ML-r²SCAN+rVV10 gives amorphous Ti81Ga19 oxynitride with 39% N (remark: a learned potential made the glass) a volumetric mass density of 4.33 g/cm^3.
ML-r²SCAN+rVV10 predicts that amorphous Sb63B24Al13 oxide (remark: a learned potential made the glass) has a volumetric mass density of 4.82 g/cm^3.
ML-r²SCAN+rVV10 gives a-Ti₀.₆₆Lu₀.₃₄O₀.₇₃₂N₀.₇₃₂ (remark: a learned potential made the glass) a volumetric mass density of 6.18 g/cm^3.
ML-r²SCAN+rVV10 predicts that a-Si₀.₇₆La₀.₂₄O₁.₁₂₃N₀.₅₀₅ (remark: a learned potential made the glass) has a volumetric mass density of 3.75 g/cm^3.
ML-r²SCAN+rVV10 predicts that a-Al₀.₆₆Hf₀.₃₄O₁.₁₅₃N₀.₃₄₄ (remark: a learned potential made the glass) has a volumetric mass density of 5.87 g/cm^3.
ML-r²SCAN predicts that amorphous W76Al14Ta10 (remark: a learned potential made the glass) has a volumetric mass density of 16.20 g/cm^3.
ML-r²SCAN+rVV10 gives amorphous Zn32In27Ga27Sn14 oxide (remark: a learned potential made the glass) a volumetric mass density of 6.08 g/cm^3.
ML-r²SCAN+rVV10 gives amorphous Si84W16 oxide (remark: a learned potential made the glass) a volumetric mass density of 2.95 g/cm^3.